formula	symmetry	method	ΔE_f [eV atom⁻¹]
Ga4SeS5	No. 59	ML-r²SCAN	-0.74
CH3O4PZn	No. 148	ML-r2SCAN+rVV10	-1.41
BaCu2Si	No. 160	ML-r²SCAN	-0.26
ScPd8Ag2	No. 12	ML-r²SCAN	-0.34
Ca2Rh5InSn2	No. 127	ML-r²SCAN	-0.61
MnScO3	No. 14	ML-r2SCAN+U	-2.95
Hf3Te	No. 221	ML-r²SCAN	-0.18
AgCdS2	Cm	ML-r²SCAN	-0.34
Sc2HfGe7Te12	No. 15	ML-r2SCAN+rVV10	-0.45
Sr3Ca3Al8As8	Pmmm	ML-r²SCAN	-0.86
Sr2InRu2	No. 127	ML-PBEsol	0.04
NiFe2SiO6	No. 147	ML-r2SCAN+U	-1.97